# Neural-network predictions for materials that may not exist

According to ML-r²SCAN+rVV10, CsH (111) (Fm-3m) on a MoSi₂ (110) (I4/mmm) substrate (remark: this method failed a lab check) has an ideal work of separation (W_sep) of 0.39 J/m².
According to ML-r²SCAN, In₆Mg₂SrB₆O₂₁ (Pnma) has an electronic dielectric constant of 3.36.